# Surrogate-model predictions for real and hypothetical materials (not simulated directly)

| crystal | method | result |
|---|---|---|
| ZnIn2Se4(100)/SrSb2O6(11-20) stack | ML-r2SCAN+rVV10 with HSE06 band edges | VBO (ZnIn2Se4 relative to SrSb2O6) 2.77 eV |
| Pnma MoO3(100) on F-43m AlP(100) | ML-r2SCAN+rVV10 with HSE06 band edges | VBO (MoO3 relative to AlP) -2.09 eV |